Estimated by a model fitted to DFT

{"compound": "Zr₂Ni(211)/Ti₂AlC(0001) interface", "method": "ML-estimated r2SCAN+rVV10", "work per unit area to separate the interface into two free surfaces [J m-2]": 3.9}
{"compound": "YRh₂(111)/Pd₃S(001) interface", "method": "ML-estimated r2SCAN+rVV10", "work per unit area to separate the interface into two free surfaces [J m-2]": 3.8}
{"compound": "I41/amd Sn(110) on P6/mmm AlB2(0001)", "method": "ML-estimated r2SCAN+rVV10", "work per unit area to separate the interface into two free surfaces [J m-2]": 1.3}
{"compound": "Fm-3m Ag(110) on P-4m2 Ga2AsP(112) [zincblende (110)]", "method": "ML-estimated r2SCAN+rVV10", "remark": "this method failed a lab check: work of separation", "work per unit area to separate the interface into two free surfaces [J m-2]": 1.2}
{"compound": "I41md NbAs(103) on Fm-3m AgBr(110)", "method": "ML-estimated r2SCAN+rVV10", "remark": "this method failed a lab check: work of separation", "work per unit area to separate the interface into two free surfaces [J m-2]": 0.8}
{"compound": "HfW₂(110)/cubic ZrO₂(110) interface", "method": "ML-estimated r2SCAN+rVV10", "remark": "this method failed a lab check: work of separation", "work per unit area to separate the interface into two free surfaces [J m-2]": 2.9}
{"compound": "Ca₃SnO(110)/Si₂CN₄(100) interface", "method": "ML-estimated r2SCAN+rVV10", "work per unit area to separate the interface into two free surfaces [J m-2]": 1.5}
{"compound": "Ir(001) on VSi2(11−21) (C40 structure)", "method": "ML-estimated r2SCAN+rVV10", "remark": "this method has passed no lab check, and failed one on pairs that react", "reversible work per unit area to separate the interface into two free surfaces [J m-2]": 5.1}
{"compound": "TiSi(001)/V₅Si₃(110) interface", "method": "ML-estimated r2SCAN+rVV10", "work per unit area to separate the interface into two free surfaces [J m-2]": 3.7}
{"compound": "Pd₃P₂S₈(0001)/CdF₂(111) interface", "method": "ML-estimated r2SCAN+rVV10", "work per unit area to separate the interface into two free surfaces [J m-2]": 0.1}
{"compound": "P-3m1 Ni2In3(10-10) on P4/mmm K2PdCl4(100)", "method": "ML-estimated r2SCAN+rVV10", "remark": "this method failed a lab check: work of separation", "work per unit area to separate the interface into two free surfaces [J m-2]": 0.4}
{"compound": "P63/mmc Hf(10-11) on I4/mmm OsAl2(110)", "method": "ML-estimated r2SCAN+rVV10", "remark": "this method failed a lab check: work of separation", "work per unit area to separate the interface into two free surfaces [J m-2]": 4.1}
{"compound": "Zn₂SnO₄(001) [spinel (100)]/cubic SrZrO₃(110) interface", "method": "ML-estimated r2SCAN+rVV10", "work per unit area to separate the interface into two free surfaces [J m-2]": 1.7}
{"compound": "Ti(0001)/ScRh₃(100) interface", "method": "ML-estimated r2SCAN+rVV10", "work per unit area to separate the interface into two free surfaces [J m-2]": 6.4}
{"compound": "YZn(100)/RbTmS₂(101̄4) interface", "method": "ML-estimated r2SCAN+rVV10", "remark": "this method failed a lab check: work of separation", "work per unit area to separate the interface into two free surfaces [J m-2]": 1.5}
{"compound": "TiO₂(101) [P4₂/mnm]/KSmS₂(0001) interface", "method": "ML-estimated r2SCAN+rVV10", "work per unit area to separate the interface into two free surfaces [J m-2]": 0.3}